According to ML-r²SCAN+rVV10, amorphous Si23S49Te28 (remark: a learned potential made the glass) has a dens. of 3.11 g/cm^3. According to ML-r²SCAN+rVV10, 62.5WO3·20Al2O3·12.5SrO·5In2O3 glass (remark: a learned potential made the glass) has a dens. of 5.14 g/cm^3. At the ML-r²SCAN+rVV10 level, amorphous La53Hf30Ga17 oxynitride with 50% N (remark: a learned potential made the glass) shows a dens. of 7.09 g/cm^3. According to ML-r²SCAN+rVV10, Zr0.7Sr0.14Al0.12Hf0.04O1.332N0.312 glass (remark: a learned potential made the glass) has a dens. of 5.27 g/cm^3. According to ML-r²SCAN+rVV10, 40TiO2·37.6WO3·17.6Bi2O3·4.7TeO2 glass (remark: a learned potential made the glass) has a dens. of 6.30 g/cm^3. According to ML-r²SCAN+rVV10, Hf0.69Zr0.14Sc0.11Y0.06O1.564N0.234 glass (remark: a learned potential made the glass) has a dens. of 8.27 g/cm^3. At the ML-r²SCAN+rVV10 level, 61.9SiO2·19B2O3·19TiO2 glass (remark: a learned potential made the glass) shows a dens. of 2.28 g/cm^3. At the ML-r²SCAN+rVV10 level, a-Si0.84Ca0.16O0.65N0.79 (remark: a learned potential made the glass) shows a dens. of 2.82 g/cm^3. According to ML-r²SCAN+rVV10, 83.7SiO2·16.3Ga2O3 glass (remark: a learned potential made the glass) has a dens. of 2.76 g/cm^3. At the ML-r²SCAN+rVV10 level, NbO1.073N0.951 glass (remark: a learned potential made the glass) shows a dens. of 4.98 g/cm^3. According to ML-r²SCAN+rVV10, amorphous Al67Mg33 oxynitride with 20% N (remark: a learned potential made the glass) has a dens. of 3.00 g/cm^3. At the ML-r²SCAN+rVV10 level, 67.4HfO2·16.3Lu2O3·16.3ZrO2 glass (remark: a learned potential made the glass) shows a dens. of 8.86 g/cm^3. At the ML-r²SCAN+rVV10 level, As17S83 glass (remark: a learned potential made the glass) shows a dens. of 2.42 g/cm^3. At the ML-r²SCAN+rVV10 level, 70.3SiO2·9.9Al2O3·19.8TiO2 glass (remark: a learned potential made the glass) shows a dens. of 2.51 g/cm^3. According to ML-r2SCAN, glassy Co69Nb17P14 (remark: a learned potential made the glass) has a dens. of 8.44 g/cm^3. At the ML-r²SCAN+rVV10 level, 72.6WO3·27.4Nb2O5 glass (remark: a learned potential made the glass) shows a dens. of 4.67 g/cm^3.